Mg4At3H4Br in Cmmm / ML-r2SCAN+rVV10 / effective mass of holes: 1.04 m0
Cs3K5Al3TlF18 in C2/m / ML-DFT-r2SCAN / effective mass of holes: 10.0 m0
Bi2HfO4S in P4/mmm / ML-r2SCAN+rVV10 / effective mass of holes: 0.71 m0
LiGaGeS4 in P1 / ML-DFT-r2SCAN / effective mass of holes: 1.50 m0
Rb2GaGeO3Nb in P21 / an ML model of a calculation of effective masses (r2SCAN on HSE06's structure, without spin-orbit coupling) / mean hole effective mass m_h*: 0.69 m0
Rb7CeGa2GeS10 in P21/m / ML-r2SCAN+rVV10 / effective mass of holes: 48 m0
Fr4CoSbCl12 in P4/mmm / ML-r2SCAN+U+rVV10 / effective mass of holes: 3.6 m0
C6H8RaO10S2 in P-1 / ML-r2SCAN+rVV10 / effective mass of holes: 10.1 m0
Sr2SiSe4 in P21/m / ML-DFT-r2SCAN / effective mass of holes: 0.74 m0
Ra2CaCu2HgO6 in P4/mmm / ML-DFT-r2SCAN / effective mass of holes: 0.54 m0
Pa2VNi2AsO12 in P3m1 / ML-r2SCAN+U / effective mass of holes: 3.9 m0
Ba3UN4 in P2/c / ML-DFT-r2SCAN / effective mass of holes: 1.36 m0